Estimates for ideal, clean interfaces

{"compound": "Pnma PtSi(011)/P6₃/mmc Ta₂GaC(0001)", "method": "surrogate r2SCAN+rVV10", "work of separation [J/m^2]": 3.9}
{"compound": "R-3m RbDyO2(0001) on Pn-3m Cu2O(111)", "method": "surrogate r2SCAN+rVV10", "work of separation [J/m^2]": 0.6}
{"compound": "P2/c ScNbO4(010) on Pm-3m Ca3SnO(110)", "method": "surrogate r2SCAN+rVV10", "work of separation [J/m^2]": 1.02}
{"compound": "Pmn2₁ Cu₂ZnSiS₄(010)/I4̄2m Cu₂CdGeTe₄(103)", "method": "surrogate r2SCAN+rVV10", "work of separation [J/m^2]": 0.35}
{"compound": "P2₁/c SrNb₂O₆(010)/I4̄2d CuGaSe₂(110)", "method": "surrogate r2SCAN+rVV10", "work of separation [J/m^2]": 0.53}
{"compound": "P6₃/mmc Mg(0001)/F4̄3m GaAs(111)B", "method": "surrogate r2SCAN+rVV10", "remark": "this method failed a lab check: work of separation", "work of separation [J/m^2]": 1.28}
{"compound": "P2₁2₁2₁ KAs(001)/Fm3̄m SnTe(110)", "method": "surrogate r2SCAN+rVV10", "work of separation [J/m^2]": 0.55}
{"compound": "Im3̄m Li(100)/Pm3̄m ErMg(100)", "method": "surrogate r2SCAN+rVV10", "work of separation [J/m^2]": 1.43}